Estimates from a network trained on simulations for possibly hypothetical materials (not first-principles results)

## monoclinic ordered Hg₀.₅Cd₀.₅Te (Cc, monoclinic), calculated at 300 K
ML-r²SCAN results
κ_lat without phonon-isotope scattering: 0.71 W/(m K)

## NaPuWMoO8 (I-4)
ML-r²SCAN results
ΔEf: -2.59 eV atom⁻¹

## β-Ga2O3/β-Al0.25Ga1.75O3 on β-AlIn0.25Ga0.75O3(010)
an ML model of a dielectric-dependent hybrid + spin-orbit coupling results
remark: this method failed a lab check
ΔEv (first layer relative to the second layer): -0.04 eV

## orthorhombic CoVSe₃ (Ama2, orthorhombic), calculated at 300 K
ML-r²SCAN+rVV10 results
κ_lat without phonon-isotope scattering: 3.9 W/(m K)

## F4̄3m indium arsenide (110) deposited on Fm3̄m cadmium oxide (100)
ML-r²SCAN+rVV10 with HSE06 band edges results
ΔEv (film relative to the substrate): 1.44 eV

## largely disordered Ni₃Sr on alumina, interfacial oxygen 4.5 nm⁻²
ML-r²SCAN results
remark: a learned potential made the glass
unrelaxed work of adhesion: 2.57 J/m²

## orthorhombic WCuAl₂P₂ (Pmma, orthorhombic)
ML-r²SCAN results
estimated Eg: 0.00 eV

## orthorhombic FeSe₂ (Pnnm, orthorhombic), Fe–Se antisite pair, charge: 0
ML-r²SCAN results
formation energy of a close antisite pair: 5.28 eV

## monoclinic Fr₂UO₂S₂ (C2/m, monoclinic)
ML-r²SCAN+rVV10 results
estimated Eg: 1.60 eV

## AgPtAsPo2 (Cmc21), (010) surface
ML-r²SCAN results
surface energy: 0.33 J/m²

## glassy Lu–Sb–Te–Se (13 at.% Lu, 26 at.% Sb, 49 at.% Te and 12 at.% Se)
ML-r²SCAN+rVV10 results
remark: a learned potential made the glass
Young's modulus: 24.0 GPa

## tetragonal KInTe₂ (I4̄2d, tetragonal), (110) slab
an ML model of the study of adsorption in HSE06+D4 (starting from r²SCAN+rVV10's structures) results
adsorption energy of sulfur from HSE06 with the D4 dispersion correction: 0.17 eV

## Cu2CoScO5 (P-1), (001) surface
ML-r²SCAN+U results
surface energy: 0.95 J/m²

## Ti₃Pd on hafnium oxide
ML-r²SCAN results
remark: a learned potential made the glass; this method failed a lab check
effective work function: 3.60 eV

## Pb2W3S10 (P-1)
ML-HSE06 results
estimated Eg: 1.54 eV

## LaBiP2O8 (Pm), (001) surface
ML-r²SCAN+rVV10 results
E_vac − E_VBM: 6.66 eV

## cubic HfW₃N₄ (Pm3̄m, cubic)
ML-r²SCAN results
resistivity ρ at 300 K: 32.8 μΩ cm

## glassy Ge–Si–Te–Se (26 at.% Ge, 33 at.% Si, 18 at.% Te and 23 at.% Se)
ML-r²SCAN results
remark: a learned potential made the glass
static relative permittivity εr: 14.4

## K2Y6NpBiO18 (Pmm2)
ML-DD-r²SCANH with spin-orbit coupling results
estimated Eg: 3.15 eV

## Ag8Au (I4/mmm), (301) surface
ML-RPBE results
OH adsorption energy (RPBE): 0.73 eV

## cadmium selenide/In₀.₁₂₅Ga₀.₈₇₅As₀.₁₂₅Sb₀.₈₇₅ heterojunction grown on GaSb(001)
ML-HSE06 + spin-orbit coupling results
remark: this method failed a lab check
ΔEc (second layer relative to the first layer): 0.42 eV

## cubic SrPtS (P2₁3, cubic)
ML-HSE06 results
estimated Eg: 0.95 eV

## nickel monoaluminide/AlGaN₂(101̄0) interface
ML-r²SCAN with HSE06 band edges results
remark: this method failed a lab check
n-SBH: 1.86 eV

## CuMn2O5 (Cc)
ML-r²SCAN+U results
estimated Eg: 0.70 eV